(H₃O)₂TiF₆ (C2/c), (112̄) surface plane
functional: ML-r2SCAN+rVV10
surface energy γ: 0.24 J m-2